{"formula": "triclinic C13H11ClO3Se", "sg": "P-1, #2", "xc": "ML-r2SCAN+rVV10 shifted to the HSE06 gap", "birefringence in the long-wavelength limit": 0.3}
{"formula": "rhombohedral LaGaF6", "sg": "R-3m, #166", "xc": "ML-r2SCAN shifted to the HSE06 gap", "birefringence in the long-wavelength limit": 0.016}
{"formula": "monoclinic Co6As5Au4Cl5O20", "sg": "C2/c, #15", "xc": "ML-r2SCAN+U shifted to the HSE06 gap", "birefringence in the long-wavelength limit": 0.10}
{"formula": "monoclinic Cs2Gd6N2Se7", "sg": "C2/m, #12", "xc": "ML-r2SCAN+rVV10 shifted to the HSE06 gap", "birefringence in the long-wavelength limit": 0.08}
{"formula": "GeSi2S6", "sg": "C2/c", "xc": "ML-r2SCAN shifted to the HSE06 gap", "birefringence in the long-wavelength limit": 0.08}
{"formula": "rhombohedral La2ZnCaO6", "sg": "R-3, #148", "xc": "ML-r2SCAN+U shifted to the HSE06 gap", "birefringence in the long-wavelength limit": 0.20}
{"formula": "orthorhombic Bi2CdZrO6", "sg": "Pbcn, #60", "xc": "ML-r2SCAN shifted to the HSE06 gap", "birefringence in the long-wavelength limit": 0.05}
{"formula": "Ba4ZrMo2O12", "sg": "R-3m", "xc": "ML-r2SCAN+U shifted to the HSE06 gap", "birefringence in the long-wavelength limit": 0.07}